a Zn$_2$Be$_7$Mg$_2$Po$_3$S$_8$(100) slab (I4$_1$md) (from the bulk band edges) was studied in ML-r2SCAN+rVV10, where its ionization energy equals 5.41 eV.
Within ML-r2SCAN meta-GGA, lanthanum-zirconium metallic glass (73 at.% La and 27 at.% Zr) (remark: a learned potential made the glass) is found to have a formation energy of 0.10 eV/atom.
Within ML-r2SCAN+rVV10, a GeSiAs$_2$(10$\bar{1}$) slab (Pm) (from the bulk band edges) is found to have an ionization energy of 5.01 eV.
Co$_4$ScNi (F$\bar{4}$3m) was studied in ML-r2SCAN, quasi-harmonic to first order, where its mean linear thermal expansion at 300 K by r2SCAN equals 12.5 10⁻⁶/K.